Surrogate-model predictions for known or invented materials (not simulated directly):

We ran ML-r2SCAN+rVV10 on As0.05Te0.17Se0.78 glass (remark: a learned potential made the glass) and found that its energy of formation is 0.1 eV per atom.
We ran an ML model of a dielectric-dependent hybrid + SOC on PbTiO3/AgTaO3 on LSAT(001) (remark: this method failed a lab check) and found that its CBM of the second layer relative to the first layer is 0.3 eV.
We ran ML-r2SCAN+rVV10 on C16H16N2O2 (space group P-1) and found that its E_form is -0.1 eV per atom.
We ran ML-r²SCAN on SiAlZrOxNy glass (Si:Al:Zr = 68:19:13, O:N = 70:30) (remark: a learned potential made the glass) and found that its static dielectric constant ε_0 is 8.
We ran ML-r²SCAN on Pt4GeAs7 (space group R3, no. 146) and found that its E_form is -0.5 eV per atom.
When SiBAlOxNy glass (Si:B:Al = 55:24:21, O:N = 53:47) is calculated with ML-r2SCAN+rVV10 (remark: a learned potential made the glass), the material density is 2.6 g cm⁻³.
When HfYOxNy glass (Hf:Y = 70:30, O:N = 29:71) is calculated with ML-r2SCAN+rVV10 (remark: a learned potential made the glass), the energy of formation is -2.3 eV per atom.
When the (11-26) surface of Ti6Si7Pd2Pt2Rh9 (space group R-3m, no. 166) is calculated with an ML model of the study of adsorption in HSE06+D4 (starting from r2SCAN's structures), the E_ads of CO (HSE06+D4) is -2.1 eV.
We ran ML-r2SCAN+rVV10 on a film of Ta(110) on NbC(001) (remark: this method failed a lab check) and found that its interfacial work of separation is 3.9 J/m².
We ran ML-r²SCAN on the (0001) surface of SrTi4(AsO4)6 (space group R-3) (from the bulk band edges) and found that its IP is 8.2 eV.
We ran ML-r2SCAN with HSE06 band edges on C on P's site in ZnP4 (space group P41212) (remark: further charges may be stable) and found that its trap level E_t − E_v (-1/0) is 0.3 eV.
We ran ML-r2SCAN+rVV10 on Ag(C8H6ON4Se)(PTe6) (space group Cm, no. 8) and found that its effective mass of electrons is 0.9 mₑ.